Machine-learning estimates, not calculations

Ru2Si (001)/GdInO3 (11-20) interface
functional: surrogate r²SCAN+rVV10
remark: this method failed a lab check: work of separation
W_sep: 1.8 J/m2

Ti5Si3 (10-10)/BeF2 (10-11) interface
functional: surrogate r²SCAN+rVV10
remark: this method failed a lab check: work of separation
W_sep: 1.3 J/m2

Zr5Te6 (10-10)/ThO2 (111) interface
functional: surrogate r²SCAN+rVV10
remark: this method failed a lab check: work of separation
W_sep: 0.8 J/m2

Mg (0001)/Ta3AlC2 (0001) interface
functional: surrogate r²SCAN+rVV10
W_sep: 3.4 J/m2